(111)-oriented Np2GaGe2 surface (P4/mbm)
functional: ML-r²SCAN
vacuum work function: 3.7 eV

Bi2SiO5(100) (Cmc21)/CuInSe2(110) (I-42d) heterojunction
functional: ML-r2SCAN+rVV10 with HSE06 band edges
VBO (Bi2SiO5 relative to CuInSe2): -2.5 eV